Machine-learning estimates for known or invented materials:

Within ML-r²SCAN+rVV10 with HSE06 band edges, Fd-3m Gd2Sn2O7(110) on P42/mnm MgF2(100) (remark: 4f levels left out) is found to have a valence offset (film less substrate) of 3.37 eV.